# Machine-learning estimates for possibly hypothetical materials (not first-principles results)

According to ML-r²SCAN, Ba1 O12 Ra3 Ru4 (Amm2) has a vt of 2.6 km s⁻¹.